# Approximate values from a learned model for known or invented materials (not first-principles results)

With ML-DFT (r2SCAN), we obtain for Sc₄Cd₃B₆W₄C₂ in P3̄c1 a mass density of 8.87 g/cc.

Calculations on HfNbSi₄ in Amm2 with ML-DFT (r2SCAN) yield a stiffness coefficient c13 of 80 GPa.